Predictions of a model fitted to DFT for possibly hypothetical materials

[ML-r2SCAN, from the Fermi surface] Cu1 Ir3 Rh4 (space group P4/mmm): direction-averaged plasma frequency = 6.13 eV